Approximate values from a learned model for real and hypothetical materials (not first-principles results):

Formula & Symmetry & Case & Functional & Remark & Charge-state transition level (0/−) referenced to the VBM [eV] \\
\hline
Ba$_3$Sn$_2$ & P4$_3$2$_1$2, #96 & germanium dopant on a tin site (Ge$_{\mathrm{Sn}}$) & ML-DD-RSH-CAM & further charges may be stable & 0.66 \\